Machine-learning estimates, not calculations

When Fm-3m Pt(100) on Pnma Ca2Sn(001) is calculated with ML-r²SCAN+rVV10 (remark: this method failed a lab check: work of separation), the W_sep is 3.3 J m-2.
When Fm-3m Na2Se (110) covered by Pm-3m NbIr3 (110) is calculated with ML-r²SCAN+rVV10 (remark: this method failed a lab check: work of separation), the W_sep is 1.6 J m-2.
When F-43m GaSb (111)B covered by P6/mmm YCo5 (0001) is calculated with ML-r²SCAN+rVV10 (remark: this method failed a lab check: work of separation), the W_sep is 2.7 J m-2.
We ran ML-r²SCAN+rVV10 on I4/mmm OsAl2 (110) covered by Pm-3m HfIr3 (100) (remark: this method failed a lab check: work of separation) and found that its W_sep is 5 J m-2.
When R-3m RbSmS2 (0001) covered by P-3m1 Ge2As2Te5 (0001) is calculated with ML-r²SCAN+rVV10, the W_sep is 0.3 J m-2.
We ran ML-r²SCAN+rVV10 on C2/m TaTe2 (20-1) covered by P2_1/c MoO2 (010) and found that its W_sep is 0.4 J m-2.
When P4/nmm AgLaOS (102) covered by P6_3/mmc Cr2AlC (0001) is calculated with ML-r²SCAN+rVV10 (remark: this method failed a lab check: work of separation), the W_sep is 2 J m-2.
We ran ML-r²SCAN+rVV10 on P63/mmc Mg(0001) on C2/m AlWO4(20-1) (remark: this method failed a lab check: work of separation) and found that its W_sep is 1.8 J m-2.
We ran ML-r²SCAN+rVV10 on Pm-3m ScRh3(100) on P63/mmc Hf3Al3C5(0001) and found that its W_sep is 4.7 J m-2.
We ran ML-r²SCAN+rVV10 on Pm-3m CoAl (100) covered by P-3m1 ZrTe2 (0001) and found that its W_sep is 2.2 J m-2.
When the Os (0001)/NiGe (210) interface is calculated with ML-r²SCAN+rVV10 (remark: this method has passed no lab check, and failed one on pairs that react), the W_sep is 3.4 J m-2.
We ran ML-r²SCAN+rVV10 on Pm-3m HoHg(100) on R3m KBrO3(11-20) (remark: this method failed a lab check: work of separation) and found that its W_sep is 5.5 J m-2.
When the Ag (001)/ZnTiO3 (10−14) interface is calculated with ML-r²SCAN+rVV10 (remark: this method failed a lab check: a work of adhesion's change between two substrates), the W_sep is 0.8 J m-2.
When Fm-3m Co2FeGa(111) on P6/mmm YSi2(11-20) is calculated with ML-r²SCAN+rVV10, the W_sep is 4.2 J m-2.
We ran ML-r²SCAN+rVV10 on P2_1/c HfO2 (111) covered by P-6m2 MoC (10-10) (remark: this method failed a lab check: work of separation) and found that its W_sep is 1 J m-2.
We ran ML-r²SCAN+rVV10 on F-43m InAs (110) covered by Fm-3m BaF2 (111) and found that its W_sep is 0.3 J m-2.